Estimates for ideal, clean interfaces

Ho(0001) deposited on rhombohedral Al2O3(0001) by ML-estimated r2SCAN+rVV10 (remark: this method failed a lab check: work of separation) => W_sep 2.11 J m-2
BaS3(100) deposited on rhombohedral InSe(0001) by ML-estimated r2SCAN+rVV10 => W_sep 0.31 J m-2
AuZn(110) deposited on CuInO2(01-12) by ML-estimated r2SCAN+rVV10 (remark: this method failed a lab check: work of separation) => W_sep 1.2 J m-2
P-6m2 NbN(10-11) on P63/mmc BN(0001) by ML-estimated r2SCAN+rVV10 (remark: this method failed a lab check: work of separation) => W_sep 0.91 J m-2
Si2N2O(110) deposited on CaTe(100) by ML-estimated r2SCAN+rVV10 => W_sep 0.91 J m-2
Zr5Al3C(0001) deposited on VB2(10-11) by ML-estimated r2SCAN+rVV10 => W_sep 4 J m-2
Zr2Se(010) deposited on Tm(10-11) by ML-estimated r2SCAN+rVV10 => W_sep 2.78 J m-2
Ag(111) deposited on BeAl2O4(100) by ML-estimated r2SCAN+rVV10 (remark: this method failed a lab check: a work of adhesion's change between two substrates) => W_sep 1.14 J m-2